compound, space group, case, method, ionisation energy [eV]
triclinic BeO18Si6Sr6, #1, (11-1)-oriented surface, ML-r2SCAN, 4.6